At the ML-r²SCAN+rVV10 level, Ba₂HfOsO₆ [Fm3̄m] shows a plasma frequency of 2.13 eV.

According to ML-r²SCAN+rVV10, C₆H₁₄ClNO₆ [P2₁] has a bulk modulus of 18.3 GPa.